According to ML-r2SCAN, Ca2 N1 Pd1 Rh1 [P4/mmm] has a G-modulus of 40.7 GPa.